Approximate values from a learned model for known or invented materials.

Formula	Symmetry	System	Method	Remark	Result
interface of LaY$_{0.75}$Al$_{0.25}$O$_{3}$ with Pb$_{0.5}$Ba$_{0.5}$HfO$_{3}$ grown on BaTiO$_{3}$(001)	-	-	an ML model of a dielectric-dependent hybrid + spin-orbit coupling	this method failed a lab check	electron barrier from LaAl$_{0.25}$Y$_{0.75}$O$_{3}$ into Ba$_{0.5}$Pb$_{0.5}$HfO$_{3}$ -2.4 eV
hafnium monosilicide	Cmcm	(0 0 1) facet	ML-DFT-r2SCAN	-	WF 3.7 eV
Mn2Co6SiO15	P21/c	Co migration by the vacancy mechanism, charge: 3, path: the easiest	ML-HSE06 on a learned potential's paths	-	E$_{mig}$ 2.5 eV
ordered Li$_{0.5}$Na$_{0.5}$F	R-3m	-	ML-DFT-r2SCAN	-	m$_{e}$* 0.6 m0